Estimates, from a fitted model

In addition, the ML-estimated rigidity modulus of FePrGe is 50 GPa.